These calculated values have been blurred a little, so none is exact

wurtzite AlN [P63mc], S on N's site next to a vacancy of Al by approximate HSE06 (remark: S_N–v_Al can rearrange into a lower defect) → transition level above valence band (0/-1) 1.58 eV
diamond cubic Si, Au on Si's site next to In on Si's site by approximate HSE06 → +1/0 ionization level above the VBM 0.84 eV
θ-Al2O3, F on O's site next to interstitial H by approximate HSE06 → 0/-2 level relative to the VBM 6.72 eV
wurtzite GaN [P63mc], Mg at a site normally held by Ga adjacent to one As atom in place of a host N atom by approximate HSE06 (remark: As_N–Mg_Ga can rearrange into a lower defect) → transition level for 0/-1 relative to the VBM 1.43 eV
HfO2 [Pca21], Zr_Hf substitutional defect paired with the Ta_Hf substitutional defect at nearest-neighbour distance by approximate HSE06 (remark: some electrons of Ta_Hf–Zr_Hf(-4) may be the host's own) → location of ε(-3/-4) above the valence band edge 5.44 eV
HfZrO4 [Pc], substitutional tantalum on the hafnium sublattice beside substitutional gallium on the hafnium sublattice, an ordered alloy by approximate HSE06 → -1/-2 ionization level above the VBM 4.58 eV